Surrogate-model predictions

{"compound": "Mg(10-11)/perovskite CaSnO₃(001) junction", "method": "ML-r²SCAN+rVV10", "remark": "this method failed a lab check: work of separation", "ideal work of separation [J m-2]": 3.06}